These calculated values have been blurred a little, so none is exact

Formula & Space group & System & Functional & Remark & Result \\
\hline
4H-SiC & - & B_C-Ga_Si pair & approximate HSE06 & - & neutral-state association energy 1.38 eV \\
ZnO & - & Ge on interstitial sites [+4], wurtzite & approximate r2SCAN & In r2SCAN a form with the displaced host atom further from the guest, or the host further rearranged, lies up to 0.5 eV below the lowest compact form & migration barrier (within the (0 0 1) plane) 1.52 eV \\
monoclinic HfO2 & - & complex of carbon on the oxygen site and strontium on the hafnium site & approximate HSE06 & the host may rearrange around Sr_Hf(0) & E_B (neutral) 5.18 eV \\
zinc-blende GaP & F-43m & single Te atom replacing P in the first coordination shell of a single S atom replacing P & approximate HSE06 & the host may rearrange around S_P–Te_P(0) & transition level below conduction band (+2/0) 0.55 eV \\
TiO2 & I41/amd & migration of interstitial In, anatase, charge +3 & approximate r2SCAN & - & activation energy for migration (in all three dimensions) 1 eV \\
hafnon (HfSiO4) & - & F at a site normally held by O directly beside substitutional B on the Si site & approximate HSE06 & - & transition level above valence band (+1/0) 0.06 eV \\
bixbyite In2O3 & Ia-3 & one Zr atom in place of a host In atom in the first coordination shell of a single C atom replacing O & approximate HSE06 & C_O–Zr_In(+2) has rearranged away from the named sites & binding energy (positive if they attract) (C_O(+2) + Zr_In(+1) + e⁻ → C_O–Zr_In(+2)) -0.41 eV \\
diamond & - & beryllium substituting for carbon & approximate HSE06 & - & E(-1/-2) − E_VBM 2.55 eV \\